Compound; Symmetry; Functional; Result
LaNi3 contact to AlAs(001); -; ML-r²SCAN; γ_int -0.60 J/m^2
rhombohedral InGeS; R-3m, No. 166; ML-r2SCAN+rVV10; shear modulus 22.0 GPa